Machine-learning estimates for materials that may not exist (not calculations)

We ran ML-r²SCAN on La3Zr4Au2 (C2/m) and found that its lowest plasmon energy ħω_pl is 12 eV.
We ran ML-r²SCAN on HfV2Si (Cmcm) and found that its lowest plasmon energy ħω_pl is 19 eV.
When HfNiAs₂ (P4/nmm, #129) is calculated with ML-r²SCAN, the lowest plasmon energy ħω_pl is 20 eV.
We ran ML-r²SCAN on Hf₂Ti₄Al₃C₃ (C2/c, #15) and found that its lowest plasmon energy ħω_pl is 17 eV.